Provenance: each value below was estimated by a machine-learned model emulating the named method, and none was calculated or measured. Some random noise has been added.

Estimated HSE06 puts the neutral complex binding energy for the 1NN complex of the Sr-on-Be substitution with a single As atom replacing Be in wurtzite BeO at about 0.8 eV.
Estimated HSE06 puts the defect-pair binding energy (all species neutral, positive for attraction) for a pair of adjacent defects in bixbyite Y2O3 comprising an extra S atom between lattice sites and Co on the Y sublattice at 2.0 eV.
The predicted defect-pair binding energy (all species neutral, positive for attraction) for Ta on the Te sublattice immediately neighbouring a vacancy on the Te sublattice in monolayer MoTe2, using estimated HSE06, is 0.3 eV.
Within the estimated HSE06 approximation, the neutral-pair binding energy for the Cu_Si substitutional defect adjacent to C substituting for O in orthorhombic Si2N2O takes the value about 2.4 eV.
For reference, the estimated HSE06 binding energy for a single Nb interstitial next to the Pt-on-Ti substitution in anatase TiO2 (remark: all defects neutral) is 3.7 eV.
Modelling a complex of As on the O sublattice and Te on the O sublattice at nearest-neighbour separation in Si2N2O (remark: all defects neutral) with estimated HSE06, one finds that the defect-pair binding energy is -0.4 eV.
Note on an extra Ni atom between lattice sites adjacent to Ta at an interstitial site in Cu2O: pair binding energy (energy of the isolated neutral defects minus that of the neutral pair) with estimated HSE06 is about 1.65 eV.
The binding energy (cost of moving the two defects far apart, all species neutral) obtained with estimated HSE06 for an interstitial Nb atom immediately neighbouring In on the Ga sublattice in zinc-blende GaAs is about 0.7 eV.
Note on La on the Ga sublattice with an interstitial Cr atom as its nearest neighbour in zinc-blende GaP: binding energy (separated minus paired, all defects neutral) with estimated HSE06 is 0.7 eV.
The estimated HSE06 functional places the pair binding energy (energy of the isolated neutral defects minus that of the neutral pair) for the 1NN complex of interstitial S with H at a site normally held by F in CaF2 (Fm-3m) at 3.8 eV.
Based on estimated HSE06, the pair binding energy for a pair of adjacent defects in WS2 (P63/mmc) comprising the F_S substitutional defect and the Au-on-W substitution (remark: all defects neutral) is estimated at 2.2 eV.
